A machine-learned model estimated all of the following values to approximate the stated functional; they are not calculations or measurements. Some random noise has been added.

Going by ML-estimated r2SCAN, the best-site segregation energy for one B atom in place of a host Si atom at the ZrSi2/SiGe (110) interface (remark: an idealized interface) should be about -1.33 eV.
According to ML-estimated HSE06, the binding energy (neutral pair from neutral constituents, > 0 is attractive) for La on Si's site next to interstitial Cu in zinc-blende SiGe (F-43m, an ordered alloy) equals 2.23 eV.
In the case of Sb on Si's site next to Sb on Si's site in diamond cubic Si (Fd-3m), the binding energy (positive if they attract) (between neutral defects) from ML-estimated HSE06 is 0.2 eV.
This section concerns the interface between Sn (100) and GaN (10-10) (wurtzite type) containing F at a coverage of 1/2 ML (remark: this method failed its lab check), whose relaxed work of separation (impurity left on the energetically preferred surface) in ML-estimated r2SCAN+rVV10 is 1.60 J m-2.
For Y (0001) in contact with MgO (001) (rock salt type) across an interface containing F at a coverage of 0.56 ML (remark: not checked against measurements), the ML-estimated r2SCAN impurity-modified work of separation is 0.5 J m-2.
What does ML-estimated HSE06 give for the binding energy (positive if they attract) (between neutral defects) of the chromium-molybdenum pair (Cr_i–Mo_i) in Si2N2O (Cmc21, no. 36)? 3.3 eV.
